Output of a DFT surrogate.

At the ML-r2SCAN level, C₂GeO₆ in #159 shows an E_f of -1.43 eV/atom.
At the ML-r2SCAN level, Bi₂Er₆Mn in #189 shows a room-temperature resistivity of 109 μΩ·cm.
According to ML-r²SCAN+rVV10, Fr9K3Bi4Se12 in P213 (remark: without LO-TO splitting) has a highest-frequency Γ mode without LO–TO splitting of 201 cm-1.
At the ML-r2SCAN level, Cd₄MgTe₅ in #119 shows an electronic dielectric permittivity εel (r2SCAN meta-GGA) of 6.85.
According to ML-r2SCAN, Al₂SiZr in #139 has a plasma energy of 4.81 eV.
According to an ML model of a learned potential, amorphous As80Ti20 oxide has a dens. of 3.65 g/cm³.
At the ML-r²SCAN+U level, HfNa₄O₄ in #2 shows a hole eff. mass of 13.0 m₀.
According to ML-r²SCAN on a learned potential's paths, interstitial Pd diffusion in PPdV in #62 (path: the easiest) has an E_mig of 0.48 eV.
At the ML-r²SCAN+rVV10 level, the GeS (100)/Ni₂In₃ (0001) interface (remark: this method failed a lab check) shows a work per unit area to separate the interface into two free surfaces of 0.88 J m⁻².
According to ML-r2SCAN, the (211) facet of F₁₂I₂Sr₇ in #8 has an ionization potential (IP) of 5.48 eV.
At the ML model of a learned potential level, amorphous Si-La-Al-O (cation ratio Si:La:Al = 56:23:21) shows a dens. of 3.37 g/cm³.
At the ML-r²SCAN with HSE06 band edges level, a Zr vacancy (V_Zr) in CdO₈TeZr₂ in #65 (defect formation energy minimized over growth conditions) (remark: further charges may be stable) shows an E_form (EF at midgap) of 5.71 eV.
At the ML-r2SCAN level, K2CdSiSe4 in Pca21 shows an electronic dielectric permittivity εel (r2SCAN meta-GGA) of 4.57.
At the ML-r²SCAN+rVV10 level, the Al (111)/1L-TiS₃ contact shows a work of separation without relaxation of 1.41 J m⁻².
At the ML-r²SCAN+U level, Ba₅Mo₂O₁₀ in #9 shows a hole eff. mass of 18.1 m₀.
At the ML-r²SCAN+rVV10 with HSE06 band edges level, the TaSe₂/1L-SnO contact (remark: this method failed a lab check) shows an n-SBH of 3.06 eV.
At the ML-r²SCAN and r²SCAN+rVV10 level, Ca3TeSe2 in P-3m1 shows a low-frequency dielectric constant of 11.0.
At the ML-r2SCAN level, a Nb₂AlC/AlGaSb₂ (110) Schottky contact shows an interfacial energy per unit area (γ_int) of 0.89 J m⁻².
According to ML-r²SCAN+U, Ga₂Mn₃O₁₂Si₃ garnet has a shear modulus G of 82 GPa.
At the ML-r²SCAN with HSE06 band edges level, In on Te's site in TlInTe2 in P-4m2 (in the growth that favours it most) (remark: further charges may be stable) shows an E_form (EF at midgap) of 1.51 eV.
At the ML-r²SCAN0 level, Ca₃MoO₃₇Si₈Sr₁₆ in #11 shows a low-frequency dielectric constant of 13.5.
According to ML-r²SCAN+rVV10, HgO₂Sr in #166 has a hole eff. mass of 1.99 m₀.
At the ML-r2SCAN level, Cu₇O₂₀Ru₂S₂ in #108 shows an E_f of -0.89 eV/atom.
At the ML-HSE06 level, amorphous germanium-tellurium-selenium (14 at.% Ge, 56 at.% Te and 30 at.% Se) (remark: a learned potential made the glass) shows a predicted band gap excluding tail states of 1.50 eV.